# Neural-network predictions for possibly hypothetical materials (not first-principles results)

Calculations on In0.75Ga0.25As0.4375P0.5625/In0.375Ga0.625As0.5Sb0.5 on In0.375Al0.625As(001) with ML-HSE06 + SOC (remark: this method failed a lab check) yield a valence band offset (In0.75Ga0.25As0.4375P0.5625 relative to In0.375Ga0.625As0.5Sb0.5) of -0.79 eV.
Calculations on In0.1875Al0.0625Ga0.75As/GaP, strained to GaAs (001) with ML-HSE06 + SOC (remark: this method failed a lab check) yield a valence band offset (In0.1875Al0.0625Ga0.75As relative to GaP) of 0.33 eV.
With ML-HSE06 + SOC, we obtain for In0.8125Al0.1875As0.875Sb0.125/InAlAs (In content 12.5%), strained to AlAs (001) (remark: this method failed a lab check) a valence band offset (In0.8125Al0.1875As0.875Sb0.125 relative to In0.125Al0.875As) of 0.82 eV.
Calculations on In0.3125Al0.6875P/Si0.875Sn0.125 on Si(110) with ML-HSE06 + SOC (remark: this method failed a lab check) yield a valence band offset (In0.3125Al0.6875P relative to Si0.875Sn0.125) of -0.91 eV.
Calculations on In0.1875Al0.8125As0.0625Sb0.9375/In0.5Al0.25Ga0.25As on InP(001) with ML-HSE06 + SOC (remark: this method failed a lab check) yield a valence band offset (In0.1875Al0.8125As0.0625Sb0.9375 relative to In0.5Al0.25Ga0.25As) of 0.69 eV.
With ML-HSE06 + SOC, we obtain for InAsP (P content 43.75%)/Al0.75Ga0.25As0.25Sb0.75, strained to GaSb (001) (remark: this method failed a lab check) a valence band offset (InAs0.5625P0.4375 relative to Al0.75Ga0.25As0.25Sb0.75) of -0.30 eV.
With ML-HSE06 + SOC, we obtain for In0.1875Ga0.8125As0.375P0.625/Cd0.5Zn0.5S0.9375Te0.0625, strained to GaAs (001) (remark: this method failed a lab check) a valence band offset (In0.1875Ga0.8125As0.375P0.625 relative to Cd0.5Zn0.5S0.9375Te0.0625) of 0.88 eV.
With ML-HSE06 + SOC, we obtain for InGaAs (In content 50%)/AlAsP (P content 31.25%), strained to In0.375Ga0.625As (001) (remark: this method failed a lab check) a valence band offset (In0.5Ga0.5As relative to AlAs0.6875P0.3125) of 0.55 eV.
With ML-HSE06 + SOC, we obtain for GaAsSb (Sb content 50%)/AlGaSb (Al content 81.25%), strained to InAs (001) (remark: this method failed a lab check) a valence band offset (GaAs0.5Sb0.5 relative to Al0.8125Ga0.1875Sb) of 0.21 eV.
Calculations on Al0.1875Ga0.8125N/In0.3125Al0.25Ga0.4375N on Al0.6875Ga0.3125N(0001) with ML-HSE06 + SOC (remark: this method failed a lab check) yield a valence band offset (Al0.1875Ga0.8125N relative to In0.3125Al0.25Ga0.4375N) of -0.35 eV.
With ML-HSE06 + SOC, we obtain for InGaAs (In content 31.25%)/In0.1875Al0.8125As0.125P0.875, strained to InP (001) (remark: this method failed a lab check) a valence band offset (In0.3125Ga0.6875As relative to In0.1875Al0.8125As0.125P0.875) of 0.59 eV.
With ML-HSE06 + SOC, we obtain for GaAsSb (Sb content 87.5%)/In0.0625Al0.9375As0.5625Sb0.4375, strained to GaAs0.3125Sb0.6875 (001) (remark: this method failed a lab check) a valence band offset (GaAs0.125Sb0.875 relative to In0.0625Al0.9375As0.5625Sb0.4375) of 0.74 eV.